Output of a DFT surrogate for materials that may not exist

## TlZrAu$_{2}$ in I4/mmm
ML-DFT (r2SCAN) results
absorptive part of the interband relative permittivity at 5 eV: 8.7

## ZnCu$_{12}$Sc$_{3}$ in P4/mmm
ML-DFT (r2SCAN) results
absorptive part of the interband relative permittivity at 5 eV: 7.92

## Al$_{3}$IrMn$_{2}$ in P4/mmm
ML-DFT (r2SCAN) results
absorptive part of the interband relative permittivity at 5 eV: 8.30

## GeAsSe in P$\bar{3}$m1
ML-DFT (r2SCAN) results
absorptive part of the interband relative permittivity at 5 eV: 10.7

## IrPd5Be6 in C2/m
ML-DFT (r2SCAN) results
absorptive part of the interband relative permittivity at 5 eV: 6.04

## Mg6IrGe2 in P-3m1
ML-DFT (r2SCAN) results
absorptive part of the interband relative permittivity at 5 eV: 6.56

## Al$_{4}$Ta$_{2}$Zr$_{5}$ in Pbam
ML-DFT (r2SCAN) results
absorptive part of the interband relative permittivity at 5 eV: 8.7

## La$_{6}$CN$_{3}$F$_{2}$ in P$\bar{6}$m2
ML-DFT (r2SCAN) results
absorptive part of the interband relative permittivity at 5 eV: 5.28